At the ML-HSE level, Hf$_3$TiCs$_2$O$_9$ (space group P6$_3$/m) shows a high-frequency dielectric constant of 3.48.
At the ML-r²SCAN level, KYHP3O10 (space group P-1) shows a high-frequency dielectric constant of 2.50.